Task: estimate the ML-r2SCAN+rVV10 with HSE06 band edges result for La(111)/SiO2(001) (α-cristobalite structure).
Answer: electron barrier height 2.5 eV

Q: What does ML-r2SCAN+rVV10 give for amorphous Al0.51Hf0.49O0.85N0.59 (remark: a learned potential made the glass)?
A: The mass per unit volume is 7.0 g cm⁻³.

Task: estimate the ML-r2SCAN+rVV10 with HSE06 band edges result for the tetragonal BaAu2O4(112)/hexagonal ZnO(10-10) heterojunction.
Answer: valence band step from the substrate to the film 0.1 eV

Task: estimate the ML model of a dielectric-dependent hybrid + spin-orbit coupling result for the interface of β-Al0.25In0.5Ga1.25O3 with β-AlGaO3, (010) orientation, at the in-plane lattice constant of β-Al1.5In0.25Ga0.25O3 (remark: this method failed a lab check).
Answer: valence band step from the second layer to the first layer 0.2 eV